# Properties predicted by machine learning (not calculations)

- TiSi2 (Cmcm), (010) surface: an ML model of the study of adsorption in HSE06+D4 (starting from r²SCAN's structures) energy change on nitrogen adsorption using the HSE06 hybrid functional with Grimme's D4 dispersion -0.84 eV
- FeB4 (Pnnm), (111) surface: ML-RPBE energy of nitrogen adsorption with the revised Perdew–Burke–Ernzerhof (RPBE) functional -0.46 eV
- CaIr6Si4 (P-6m2, No. 187), (21-30) surface: ML-BEEF-vdW, on RPBE's structures BEEF-vdW-computed energy of adsorption for OH -1.01 eV
- Ca2Cr7Cu2Ge2 (Pnma), (100) surface: ML-r2SCAN E_ads(O) from r2SCAN -2.35 eV
- Hf4Sc4TaZn5Tc6 (R-3m, No. 166), (0001) surface: ML-r2SCAN E_ads(H) from r2SCAN -0.86 eV
- ZrP2 (Pnma), (210) surface: ML-r2SCAN E_ads(S) from r2SCAN -1.18 eV
- NiPd2Te6 (C2/m, No. 12), (11-2) surface: ML-RPBE ΔE_CO* (RPBE) -0.32 eV
- Ta4Sb3Pt (P4/mmm, No. 123), (110) surface: ML-BEEF-vdW, on RPBE's structures H adsorption energy (BEEF-vdW) -0.51 eV
- HoCu3Al2 (Cmmm, No. 65), (100) surface: an ML model of the study of adsorption in HSE06 (starting from r²SCAN's structures) HSE06-calculated hydrogen adsorption energy ΔE_H -0.88 eV
- GaGeB4N2 (P-6m2, No. 187), (0001) surface: an ML model of the study of adsorption in HSE06 (starting from r²SCAN+rVV10's structures) HSE06-calculated hydrogen adsorption energy ΔE_H -0.03 eV
- BiSb3Te6 (R3m), (11-20) surface: ML-RPBE energy of hydrogen adsorption with the revised Perdew–Burke–Ernzerhof (RPBE) functional 0.67 eV
- CuCo2RhTe6 (P-31m, No. 162), (0001) surface: ML-RPBE energy of hydrogen adsorption with the revised Perdew–Burke–Ernzerhof (RPBE) functional 0.34 eV
- LuFe2Co (R-3m), (01-12) surface: ML-BEEF-vdW, on RPBE's structures S adsorption energy (BEEF-vdW) -3.10 eV
- RuFeAl (P-62m, No. 189), (11-21) surface: an ML model of the study of adsorption in HSE06 (starting from r²SCAN's structures) HSE06-calculated oxygen adsorption energy ΔE_O -0.89 eV
- PdAu2In2 (R-3m, No. 166), (10-17) surface: an ML model of the study of adsorption in HSE06 (starting from r²SCAN+rVV10's structures) HSE06-calculated oxygen adsorption energy ΔE_O 1.69 eV
- AcAsO3 (P2_1/m, No. 11), (11-1) surface: ML-r2SCAN E_ads(O) from r2SCAN 2.18 eV